# Machine-learning estimates for known or invented materials

When SrYMnTaO6 (P-1, #2) is calculated with ML-r2SCAN+U (remark: without LO-TO splitting), the highest zone-center phonon frequency is 767 cm⁻¹.
When S_Ga in Ga4SnS7 (Pc, #7) (at the defect's most favorable μ limit) is calculated with ML-r2SCAN+rVV10 with HSE06 band edges (remark: further charges may be stable), the formation energy with Fermi level in mid gap is 2.2 eV.
When N_Te in Zn3BeTe4 (P-43m, #215) is calculated with ML-HSE06 (remark: further charges may be stable), the transition level above valence band (0/-1) is 0.1 eV.
When single-layer WSe2 in contact with ZrN(100) is calculated with ML-r2SCAN+rVV10 with HSE06 band edges (remark: this method failed a lab check), the electron barrier is 0.3 eV.